ML-r²SCAN+rVV10 gives non-crystalline Sn0.54In0.28Mg0.18O1.68 (remark: a learned potential made the glass) a density of 6.3 g/cm³.
ML-r2SCAN gives LiMnTiO4 [P4322] (at 300 K) an isotopically pure lattice thermal conductivity of 7 W/(m K).